Machine-learning estimates, not calculations

Q: What does ML-r2SCAN+rVV10 give for I4_1/amd Sn (100)/P4_2/mnm NiF2 (100) (remark: this method failed a lab check: work of separation)?
A: The separation work is 0.46 J m⁻².

Task: estimate the ML-r2SCAN+rVV10 result for Fd-3m Si (100)/Cmc2_1 K2Se3 (010).
Answer: separation work 1.72 J m⁻²

Q: What does ML-r2SCAN+rVV10 give for Fm-3m Al(111) on R-3m Pt2Te3(0001)?
A: The separation work is 0.7 J m⁻².

Q: What does ML-r2SCAN+rVV10 give for R-3m Sb2Te2Se(0001) on P-6m2 GaSe(0001)?
A: The separation work is 0.21 J m⁻².